Crystal & Theory & Remark & Interfacial work of separation [J/m2] \\
\hline
Al3Sc(111)/WB(110) interface & ML-r2SCAN+rVV10 & this method failed a lab check & 3.0 \\
Zn(0001) on Sr-ended SrSnO3(010) (orthorhombic perovskite structure) & ML-r2SCAN+rVV10 & this method failed a lab check & 0.8 \\
V(110) on YAlO3(001) (orthorhombic perovskite structure) & ML-r2SCAN+rVV10 & this method failed a lab check & 2.5 \\
Ir(111)/TiAl-terminated Ti3AlN(001) interface & ML-r2SCAN+rVV10 & this method failed a lab check & 5.2 \\
RuAl(110)/OsB2(210) interface & ML-r2SCAN+rVV10 & this method failed a lab check & 3.8 \\
Sr(111) on YVO4(110) (zircon structure) & ML-r2SCAN+rVV10 & this method failed a lab check & 1.3 \\
Al3Sc(111)/NiSi(011) interface & ML-r2SCAN+rVV10 & this method failed a lab check & 2.6 \\
TiN(001) on CoO-ended PtCoO2(01−11) (delafossite structure) & ML-r2SCAN+rVV10 & this method failed a lab check & 2.5 \\